Estimated by a model fitted to DFT

According to ML-r²SCAN+rVV10, the AlB₂(10-12)/InAs(110) interface (remark: this method failed a lab check: work of separation) has an ideal work of separation (W_sep) of 1.4 J/m2.

According to ML-r²SCAN+rVV10, the HfW₂(100)/ThSe(100) interface has an ideal work of separation (W_sep) of 2.5 J/m2.

At the ML-r²SCAN+rVV10 level, the NbO(100)/cubic CdS(100) interface (remark: this method failed a lab check: work of separation) shows an ideal work of separation (W_sep) of 2.4 J/m2.

According to ML-r²SCAN+rVV10, Pmmn Ag3Sn(100) on P63mc PbI2(0001) (remark: this method failed a lab check: work of separation) has an ideal work of separation (W_sep) of 0.3 J/m2.

At the ML-r²SCAN+rVV10 level, Pm-3m NbO(100) on Pnnm CaCl2(010) (remark: this method failed a lab check: work of separation) shows an ideal work of separation (W_sep) of 0.7 J/m2.

At the ML-r²SCAN+rVV10 level, Pm-3m ThTe(110) on Pm-3m ErMg(111) shows an ideal work of separation (W_sep) of 1.8 J/m2.

At the ML-r²SCAN+rVV10 level, the NiSb(10-11)/Na₂PtO₂(001) interface (remark: this method failed a lab check: work of separation) shows an ideal work of separation (W_sep) of 1 J/m2.

According to ML-r²SCAN+rVV10, P63/mmc Hf(0001) on Fd-3m Si(111) (remark: this method failed a lab check: work of separation) has an ideal work of separation (W_sep) of 3.6 J/m2.

At the ML-r²SCAN+rVV10 level, the LuMg(110)/ScB₂(11-20) interface shows an ideal work of separation (W_sep) of 4 J/m2.

According to ML-r²SCAN+rVV10, the LaPb₃(111)/InSe(0001) [P-6m2] interface (remark: this method failed a lab check: work of separation) has an ideal work of separation (W_sep) of 0.5 J/m2.

According to ML-r²SCAN+rVV10, Tl(0001) bonded to matlockite-structured BiOCl(001) (remark: this method failed a lab check: a work of adhesion's change between two substrates) has a separation work of 0.4 J/m2.

According to ML-r²SCAN+rVV10, the ScPt(110)/YB₂(10-11) interface has an ideal work of separation (W_sep) of 3.1 J/m2.

According to ML-r²SCAN+rVV10, the Tl(0001)/Mo₂N(001) interface has an ideal work of separation (W_sep) of 1.6 J/m2.

According to ML-r²SCAN+rVV10, the La₂O₂S(0001)/Rb₂PtC₂(11-20) interface has an ideal work of separation (W_sep) of 0.5 J/m2.

At the ML-r²SCAN+rVV10 level, Fm-3m Ir2P(110) on Pm-3n V3Ge(110) shows an ideal work of separation (W_sep) of 5.4 J/m2.

At the ML-r²SCAN+rVV10 level, the KAlF₄(001)/NaF(100) interface shows an ideal work of separation (W_sep) of 0.2 J/m2.

According to ML-r²SCAN+rVV10, the Na(100)/TmAu(110) interface has an ideal work of separation (W_sep) of 0.9 J/m2.

At the ML-r²SCAN+rVV10 level, the TiGa₃(001)/Ba₂Nb₅O₉(001) interface shows an ideal work of separation (W_sep) of 1.6 J/m2.

According to ML-r²SCAN+rVV10, the Zr₃O(0001)/Ag(110) interface has an ideal work of separation (W_sep) of 2.9 J/m2.

At the ML-r²SCAN+rVV10 level, the fcc Co(110)/CaWO₄(112) interface (remark: this method failed a lab check: work of separation) shows an ideal work of separation (W_sep) of 1 J/m2.

According to ML-r²SCAN+rVV10, the TiTc(100)/Sb₂Te₂Se(0001) interface (remark: this method failed a lab check: work of separation) has an ideal work of separation (W_sep) of 2 J/m2.

According to ML-r²SCAN+rVV10, the Hf(10-11)/LaGa₂(10-11) interface has an ideal work of separation (W_sep) of 2.8 J/m2.

At the ML-r²SCAN+rVV10 level, the NbTe₄(100)/CdBr₂(0001) interface (remark: this method failed a lab check: work of separation) shows an ideal work of separation (W_sep) of 0.2 J/m2.

According to ML-r²SCAN+rVV10, the AlAs(110)/CaMg₂Bi₂(0001) interface has an ideal work of separation (W_sep) of 0.8 J/m2.